GaOsF6 (#149) | ML-DFT (r2SCAN) | isochoric specific heat at 298 K: 0.436 J/(g K)
Ca2Pt3O8 (R-3m) | ML-DFT (r2SCAN) | isochoric specific heat at 298 K: 0.303 J/(g K)
Y2ZrAlN (#123) | ML-DFT (r2SCAN) | isochoric specific heat at 298 K: 0.357 J/(g K)
KNaNdNbO5 (P-1) | ML-DFT (r2SCAN) | isochoric specific heat at 298 K: 0.484 J/(g K)
Ba2Ca2BiAsO (I4mm) | ML-r2SCAN+rVV10 | isochoric specific heat at 298 K: 0.255 J/(g K)
K3NpO4(O2)2 (P21/c) | ML-DFT (r2SCAN) | isochoric specific heat at 298 K: 0.506 J/(g K)
BaAlSnF (#129) | ML-DFT (r2SCAN) | isochoric specific heat at 298 K: 0.306 J/(g K)
Ca3La3As4P2 (P-62m) | ML-r2SCAN+rVV10 | isochoric specific heat at 298 K: 0.318 J/(g K)
Mn6Zn8Cd8Ir7 (#83) | ML-DFT (r2SCAN) | isochoric specific heat at 298 K: 0.224 J/(g K)
Hf3MgGa4Co3Ni2 (#123) | ML-DFT (r2SCAN) | isochoric specific heat at 298 K: 0.271 J/(g K)
FeGe4 (#127) | ML-DFT (r2SCAN) | isochoric specific heat at 298 K: 0.339 J/(g K)
ScAu2Ga2 (#139) | ML-DFT (r2SCAN) | isochoric specific heat at 298 K: 0.207 J/(g K)
Mn3V2O8 (#176) | ML-DFT (r2SCAN) | isochoric specific heat at 298 K: 0.626 J/(g K)
V3Ru20B6 (#225) | ML-DFT (r2SCAN) | isochoric specific heat at 298 K: 0.283 J/(g K)
B4MnS8 (C2/m) | ML-DFT (r2SCAN) | isochoric specific heat at 298 K: 0.678 J/(g K)
Ca6Zn6ZrS14 (I4/mcm) | ML-r2SCAN+rVV10 | isochoric specific heat at 298 K: 0.521 J/(g K)
CaZnBi3Sb3O14 (#8) | ML-DFT (r2SCAN) | isochoric specific heat at 298 K: 0.324 J/(g K)
Ca2Sb2S3Br2O (#1) | ML-r2SCAN+rVV10 | isochoric specific heat at 298 K: 0.386 J/(g K)
Ge2Te2Ir9Ru3 (P4/mmm) | ML-DFT (r2SCAN) | isochoric specific heat at 298 K: 0.155 J/(g K)
Ag2CrFeF6 (C2/m) | ML-DFT (r2SCAN) | isochoric specific heat at 298 K: 0.506 J/(g K)
K2BaB4Si4O16 (#45) | ML-DFT (r2SCAN) | isochoric specific heat at 298 K: 0.638 J/(g K)
Sr5La8Zn4O21 (#87) | ML-DFT (r2SCAN) | isochoric specific heat at 298 K: 0.379 J/(g K)
AgBSe2 (I-42d) | ML-DFT (r2SCAN) | isochoric specific heat at 298 K: 0.310 J/(g K)
Y3CBi (#65) | ML-DFT (r2SCAN) | isochoric specific heat at 298 K: 0.235 J/(g K)